Machine-learning estimates for materials that may not exist:

Calculations on a DyUO4(110) slab (#141) (from the bulk band edges) with ML-DFT-r2SCAN (remark: 4f levels left out) yield an ionization potential of 4.4 eV. With ML-DFT-r2SCAN, we obtain for Sn3Ga4Rh (#12) a shear modulus of 20 GPa. With ML-DFT-HSE06, we obtain for SrGe2F6 (#5) an estimated band gap of 5.4 eV. With ML-DFT-r2SCAN, we obtain for the (210) surface of YCoSb (F-43m) a surface energy of 1.2 J/m². Calculations on two-layer Pb2Bi2Te5 with ML-r²SCAN+rVV10 (remark: this method failed a lab check) yield a work of separation of 0.31 J/m². Calculations on a Lu(10-10)/AlN(10-10) stack, coincidence cell 2 with ML-r²SCAN+rVV10 (remark: this method failed a lab check) yield a work of separation of 2.7 J/m². Calculations on Cs4HF3 (#221) with ML-r²SCAN+rVV10 yield a shear modulus of 11 GPa. Calculations on Pbam Ru5Si3(010) on P-3m1 MgBr2(0001) with ML-r²SCAN+rVV10 with HSE06 band edges (remark: this method failed a lab check) yield an electron barrier of 1.3 eV. With ML-r²SCAN+rVV10 with HSE06 band edges, we obtain for MgB4(101) covered by SiS2(010) a valence offset (film less substrate) of -3.4 eV. With ML-DFT-r2SCAN, we obtain for La3Yb2InF18 (#62) a hole mass of 35 m_e. With ML-RPBE, we obtain for a Nb3Te4Se2(023) slab (#12) a surface energy of 0.0 J/m². Calculations on amorphous aluminum silicon oxynitride (Al0.87Si0.13O1.007N0.372) with ML-r²SCAN+rVV10 (remark: a learned potential made the glass) yield a density of 3.1 g/cm³.